Neural-network predictions for possibly hypothetical materials (not first-principles results)

Calculations on triclinic CuCo4Nb5O20 in P-1 with ML-r²SCAN yield a bulk modulus of 174 GPa.
Calculations on BiNbO4 in R3 (at 300 K) with ML-r²SCAN yield a κ_lat without phonon-isotope scattering of 1.77 W m-1 K-1.